ZrCuSi₂ in P4/nmm, neutral Zr monovacancy, Zr-rich limit by ML-DFT (r2SCAN) → formation enthalpy 4.9 eV